Surrogate-model predictions

ML-r²SCAN+rVV10 predicts that the Hf(10-10)/TiPtSn(100) interface (remark: this method failed a lab check: work of separation) has an interface separation energy of 3.39 J/m^2.

ML-r²SCAN+rVV10 predicts that Sr(001)/zinc blende-type SiC(110) (remark: this method failed its lab check) has a work of interfacial separation per unit area of 1.92 J/m^2.

ML-r²SCAN+rVV10 predicts that the Au(111)/SrF$_2$(111) interface (remark: this method failed a lab check: work of separation) has an interface separation energy of 0.48 J/m^2.

ML-r²SCAN+rVV10 gives CuZn(110)/Sb$_2$O$_3$(100) (remark: this method failed a lab check: a work of adhesion's change between two substrates) a work of interfacial separation per unit area of 0.28 J/m^2.

ML-r²SCAN+rVV10 predicts that the TaO$_2$(110)/LaRh(010) interface has an interface separation energy of 2.06 J/m^2.

ML-r²SCAN+rVV10 predicts that the Sn(100)/Nb$_6$C$_5$(11-1) interface has an interface separation energy of 2.47 J/m^2.

ML-r²SCAN+rVV10 gives the V$_3$B$_4$(112)/BPO$_4$(100) interface (remark: this method failed a lab check: work of separation) an interface separation energy of 0.79 J/m^2.

ML-r²SCAN+rVV10 gives the BaO$_2$(001)/CoAsS(100) interface an interface separation energy of 1.24 J/m^2.

ML-r²SCAN+rVV10 gives the CaZrO$_3$(001)/NaInS$_2$(10-14) interface an interface separation energy of 0.67 J/m^2.

ML-r²SCAN+rVV10 gives the Au(111)/TiNiSn(110) interface (remark: this method failed a lab check: work of separation) an interface separation energy of 2.92 J/m^2.

ML-r²SCAN+rVV10 gives the PrH$_2$(110)/ZrN(100) interface an interface separation energy of 1.38 J/m^2.

ML-r²SCAN+rVV10 predicts that the Mg(10-10)/TiSi(210) interface has an interface separation energy of 1.89 J/m^2.

ML-r²SCAN+rVV10 gives the NbIr(110)/Ba$_3$SnO(100) interface an interface separation energy of 2.26 J/m^2.

ML-r²SCAN+rVV10 predicts that Ir(111)/rutile-type GeO$_2$(110) (remark: this method failed a lab check: a work of adhesion's change between two substrates) has a work of interfacial separation per unit area of 1.25 J/m^2.

ML-r²SCAN+rVV10 gives the V$_3$B$_4$(001)/CaPdF$_6$(01-12) interface (remark: this method failed a lab check: work of separation) an interface separation energy of 5 J/m^2.

ML-r²SCAN+rVV10 gives the Ta$_2$N(0001)/TiSe$_2$(0001) interface an interface separation energy of 2.42 J/m^2.

ML-r²SCAN+rVV10 gives the LaTaO$_4$(001)/MnTiO$_3$(01-12) interface an interface separation energy of 1.41 J/m^2.

ML-r²SCAN+rVV10 predicts that the CuGaO$_2$(01-12)/Sb$_2$Te$_2$Se(0001) interface has an interface separation energy of 0.4 J/m^2.

ML-r²SCAN+rVV10 predicts that Pm-3m PaIr3(100) on F-43m ZnSe(100) (remark: this method failed a lab check: work of separation) has an interface separation energy of 2.69 J/m^2.

ML-r²SCAN+rVV10 gives the fcc Co(110)/Nb$_3$B$_4$(101) interface an interface separation energy of 4.5 J/m^2.

ML-r²SCAN+rVV10 gives the ErMg(100)/Ca$_3$Ti$_2$O$_7$(100) interface (remark: this method failed a lab check: work of separation) an interface separation energy of 2.11 J/m^2.

ML-r²SCAN+rVV10 predicts that R-3m KPrS2(0001) on P63/mmc BN(0001) has an interface separation energy of 0.23 J/m^2.

ML-r²SCAN+rVV10 predicts that Fm-3m Pd(110) on P4/nmm PaAs2(001) has an interface separation energy of 3.19 J/m^2.

ML-r²SCAN+rVV10 predicts that the Ta$_2$Se(001)/TaP(001) interface has an interface separation energy of 2.64 J/m^2.

ML-r²SCAN+rVV10 predicts that I-43d Cu15Si4(100) on I4/mcm Mo5Si3(100) has an interface separation energy of 4.1 J/m^2.

ML-r²SCAN+rVV10 predicts that the LaRu$_2$(100)/Zr$_5$Al$_3$C(10-10) interface has an interface separation energy of 3.53 J/m^2.

ML-r²SCAN+rVV10 predicts that the RhSi(111)/CrGeTe$_3$(0001) interface (remark: this method failed a lab check: work of separation) has an interface separation energy of 1.55 J/m^2.

ML-r²SCAN+rVV10 gives Fm-3m Co(100) on R-3c InF3(11-20) (remark: this method failed a lab check: work of separation) an interface separation energy of 1.29 J/m^2.

ML-r²SCAN+rVV10 gives the Rb$_2$O(111)/RbDyO$_2$(10-11) interface an interface separation energy of 0.47 J/m^2.

ML-r²SCAN+rVV10 predicts that the NbRu(110)/Rb$_2$CaH$_4$(001) interface (remark: this method failed a lab check: work of separation) has an interface separation energy of 1.01 J/m^2.

ML-r²SCAN+rVV10 predicts that the ZrSe$_2$(0001)/MgF$_2$(110) interface has an interface separation energy of 0.22 J/m^2.

ML-r²SCAN+rVV10 gives the Ta$_2$Ni(101)/AlGaN$_2$(010) [wurtzite (10-10)] interface (remark: this method failed a lab check: work of separation) an interface separation energy of 3.15 J/m^2.